Machine-learning estimates, not calculations

cubic Cu3Au (100) covered by cubic Ti2C (100) was studied in ML-estimated r2SCAN+rVV10, where its work of separation equals 3.23 J/m².
Within ML-estimated r2SCAN+rVV10, Fm-3m Co2FeAl(110) on R-3 CaPtF6(01-12) (remark: this method failed a lab check: work of separation) is found to have a work of separation of 1.11 J/m².
Within ML-estimated r2SCAN+rVV10, cubic V3Sn (110) covered by cubic Cr (100) is found to have a work of separation of 4.3 J/m².
Within ML-estimated r2SCAN+rVV10, cubic Cs2SnCl6 (100) covered by tetragonal Nb3Si (100) (remark: this method failed a lab check: work of separation) is found to have a work of separation of 0.91 J/m².
Within ML-estimated r2SCAN+rVV10, hexagonal Nb2GaC (0001) covered by orthorhombic Mo2C (010) is found to have a work of separation of 5.05 J/m².
Fd-3m LuIr2(100) on R-3c LaCuO3(01-12) was studied in ML-estimated r2SCAN+rVV10, where its work of separation equals 5.22 J/m².
Within ML-estimated r2SCAN+rVV10, tetragonal AgIn5Se8 (001) covered by cubic HoTe (100) (remark: this method failed a lab check: work of separation) is found to have a work of separation of 0.88 J/m².
cubic PbSe (100) covered by cubic Cu (111) was studied in ML-estimated r2SCAN+rVV10 (remark: this method failed a lab check: work of separation), where its work of separation equals 1.34 J/m².
Within ML-estimated r2SCAN+rVV10, P-3m1 SrMg2As2(0001) on P-3m1 Pd3P2S8(0001) is found to have a work of separation of 0.23 J/m².
tetragonal SnO2 (110) covered by cubic CeO2 (110) was studied in ML-estimated r2SCAN+rVV10, where its work of separation equals 1.31 J/m².
orthorhombic InVO4 (010) covered by cubic Ag (100) was studied in ML-estimated r2SCAN+rVV10 (remark: this method failed a lab check: work of separation), where its work of separation equals 0.89 J/m².
Pm-3m HfRu(100) on P63/mmc Zr(0001) was studied in ML-estimated r2SCAN+rVV10, where its work of separation equals 5.26 J/m².